Machine-learning estimates, not calculations

[ML-predicted HSE06] monoclinic HfO2 [P21/c], As in place of one Hf atom next to an O interstitial (remark: shallow levels aren't counted): energy of the +3/+2 transition above the valence band top = 0.67 eV